Estimated by a model fitted to DFT

| Formula | Symmetry | System | Theory | Remark | Result |
|---|---|---|---|---|---|
| germanium | - | Br_Ge–V_Ge complex in the 0 charge state | surrogate HSE06 | - | migration barrier 1.39 eV |
| diamond | - | substitutional Pt on the C site paired with an extra F atom between lattice sites at nearest-neighbour distance | ML-estimated HSE06 | - | neutral complex dissociation energy 3.76 eV |
| wurtzite ZnO | P63mc | C on Zn's site next to interstitial C | surrogate HSE06 | - | fixed-charge binding energy for C_Zn(+2) + C_i(0) → C_Zn–C_i(+2) 2.61 eV |
| SiC | - | Mo_C–V_C complex in the +1 charge state, 3C | estimated HSE06 | - | long-range migration barrier 5.8 eV |
| wurtzite AlN | - | nearest-neighbour configuration of substitutional As on the N site and the Mn_i defect | ML-predicted HSE06 | - | fixed-charge binding energy for As_N(0) + Mn_i(0) → As_N–Mn_i(0) 0.34 eV |
| Mo | - | Zn_Mo with a neighbouring V_Mo, bcc | estimated r2SCAN | - | diffusion barrier 1.51 eV |
| HfO2 | Pca21 | vacancy-mediated C diffusion, polar orthorhombic, on O's site, paired with a vacancy of O, charge +2 | ML-r2SCAN | - | diffusion barrier 1.62 eV |
| theta-Al2O3 | C2/m | nearest-neighbour configuration of one Al atom in an interstitial position and Y substituting for Al | ML-HSE06 | shallow levels aren't counted | ε(+3/+2) above the valence band maximum 4.53 eV |
| hexagonal La2O3 | - | Fe on La's site next to P on La's site | ML-estimated HSE06 | shallow levels aren't counted | ε(-1/-3) − E_V 4.43 eV |
| bixbyite Y2O3 | - | Fe replacing an Y atom next to a K interstitial | ML-estimated HSE06 | shallow levels aren't counted | transition level above valence band (-1/-2) 5.63 eV |
| periclase (MgO) | - | Li on Mg's site next to Nb on Mg's site | ML-estimated HSE06 | - | binding energy in the neutral charge state 5.55 eV |
| fluorite CaF2 | - | nearest-neighbor pair of an extra, interstitial Li atom and O substituting for F | ML-predicted HSE06 | shallow levels aren't counted | transition level for +1/0 relative to the VBM 3.22 eV |